Surrogate-model predictions

monoclinic Ga2O3, nitrogen dopant on an oxygen site next to an oxygen-on-gallium antisite defect (NO–OGa) by surrogate HSE06 => association energy ((N_O–O_Ga)′ from N_O′ + O_Ga^{×}, energy cost of separating the pair) 1.63 eV